These calculated values have been blurred a little, so none is exact

[approximate hybrid DFT (HSE06)] 4H-SiC (P63mc), S on C's site next to interstitial C: binding energy of the complex (isolated defects minus complex) for (S_C–C_i)^{+} formed from S_C^{2+} + C_i^{-} = 1.16 eV
[approximate DFT (r2SCAN)] LiTaO3 (lithium metatantalate) (R3c, #161), interstitial Ga diffusion, rhombohedral, q=+3: E_mig within the (0 0 1) plane = 2.86 eV
[approximate hybrid DFT (HSE06)] wurtzite gallium(III) nitride, defect pair of a Si-on-Ga substitution and a Sn-on-Ga substitution: binding energy of the complex (isolated defects minus complex) for (Si_Ga–Sn_Ga)^{2+} formed from Si_Ga^{+} + Sn_Ga^{+} = -0.73 eV
[approximate hybrid DFT (HSE06)] HfSiO4 (hafnium orthosilicate) (I41/amd, #141), defect pair of a N-on-O substitution and a Si antisite on the Hf site (remark: N_O–Si_Hf(+5) may not be converged; N_O(+5) may not be converged; the host may rearrange around N_O(+5)): binding energy of the complex (isolated defects minus complex) for (N_O–Si_Hf)^{5+} formed from N_O^{5+} + Si_Hf^{0} = 3.7 eV
[approximate hybrid DFT (HSE06)] sinoite (disilicon dinitride oxide), oxygen–silicon divacancy (remark: v_O–v_Si(-3) may not be converged): (2-/3-) CTL above the VBM = 3.6 eV
[approximate hybrid DFT (HSE06)] wurtzite aluminium nitride, defect pair of a B-on-Al substitution and the N self-interstitial: (3+/2+) CTL above the VBM = 0.1 eV
[approximate hybrid DFT (HSE06)] h-BN (P63/mmc), Mg on B's site next to Mg on B's site (remark: Mg_B–Mg_B can rearrange into a lower defect): binding energy of the complex (isolated defects minus complex) for (Mg_B–Mg_B)^{0} formed from Mg_B^{0} + Mg_B^{0} = 2.86 eV
[approximate hybrid DFT (HSE06)] diamond cubic elemental silicon (Fd-3m, #227), defect pair of a substitutional Pt dopant and a substitutional Te dopant: (2+/+) CTL above the VBM = 0.47 eV
[approximate DFT (r2SCAN)] Rh (metallic rhodium) (Fm-3m, #225), Mn–vacancy pair moving on the Rh sublattice, fcc: migration barrier for 3D diffusion = 2.14 eV
[approximate hybrid DFT (HSE06)] β-gallia, defect pair of a C-on-O substitution and a Ca-on-Ga substitution (remark: the host may rearrange around C_O–Ca_Ga(+3); C_O–Ca_Ga(+3) may not be converged; the host may rearrange around C_O–Ca_Ga(+1)): (3+/+) CTL above the VBM = 2.28 eV
[approximate hybrid DFT (HSE06)] C (Fd-3m), Ge on C's site next to a vacancy of C: (+/0) CTL above the VBM = 0.11 eV
[approximate hybrid DFT (HSE06)] monoclinic hafnium dioxide (P21/c, #14), defect pair of a Ba-on-Hf substitution and a F-on-O substitution (remark: the host may rearrange around Ba_Hf–F_O(+2); a lower state of Ba_Hf–F_O(+2) may be missing; the host may rearrange around Ba_Hf–F_O(+1)): (2+/+) CTL below the CBM = 5.47 eV
[approximate hybrid DFT (HSE06)] rutile SnO2 (P42/mnm), Sb on Sn's site next to interstitial H: binding energy of the complex (isolated defects minus complex) for neutral pair from neutral constituents = -0.01 eV
[approximate hybrid DFT (HSE06)] monoclinic zirconium oxide, defect pair of an Al-on-Zr substitution and a Hf-on-Zr substitution: binding energy of the complex (isolated defects minus complex) for n-type limit, E_F = E_c = -0.16 eV
[approximate DFT (r2SCAN)] LaAlO3 (lanthanum aluminum oxide) (R-3c, #167), interstitial Pd diffusion, rhombohedral, q=+2: migration barrier for 3D diffusion = 3.54 eV
[approximate hybrid DFT (HSE06)] ordered Hf0.5Zr0.5O2 (Pc, #7), defect pair of a Ta-on-Hf substitution and an Y-on-Zr substitution, an ordered alloy: (+/0) CTL above the VBM = -0.12 eV